Estimates for ideal, clean interfaces

estimated r2SCAN+rVV10 gives rhombohedral IrF3(10-14) with a cubic Mo3Si(100) overlayer (remark: this method failed a lab check: work of separation) a work of interfacial separation of 4.2 J m-2. estimated r2SCAN+rVV10 predicts that tetragonal Nb5Se4(100) with a cubic Nb(100) overlayer has a work of interfacial separation of 2.7 J m-2.